ML estimates for materials that may not exist.

Q: What does ML-DFT (r2SCAN) give for the scandium tungsten molybdenum boride ScWMoB₆ (R3m)?
A: The states at the Fermi level is 0.261 per eV per atom.

Task: estimate the ML-DFT (r2SCAN) result for the chromium tin sulfide CrSn₂S₄ (P2/m).
Answer: states at the Fermi level 0.240 per eV per atom

Task: estimate the ML-DFT (r2SCAN) result for VTa2C2 (C2/c).
Answer: states at the Fermi level 0.472 per eV per atom

Q: What does ML-DFT (r2SCAN) give for Mg₂AgRh intermetallic (P4/mmm)?
A: The states at the Fermi level is 0.288 per eV per atom.

Q: What does ML-DFT (r2SCAN) give for the hafnium thorium cobalt antimonide Hf₃Th₉Co₂Sb₄ (P2₁/m)?
A: The states at the Fermi level is 0.82 per eV per atom.

Q: What does ML-DFT (r2SCAN) give for Ir₂SnAl intermetallic (P4/mmm)?
A: The states at the Fermi level is 0.261 per eV per atom.

Q: What does ML-DFT (r2SCAN) give for Hf₂Re₁₂Si₃Sn₄Bi₃ (P4/mbm)?
A: The states at the Fermi level is 0.458 per eV per atom.

Task: estimate the ML-DFT (r2SCAN) result for WAg₃ intermetallic (P4/mmm).
Answer: states at the Fermi level 0.349 per eV per atom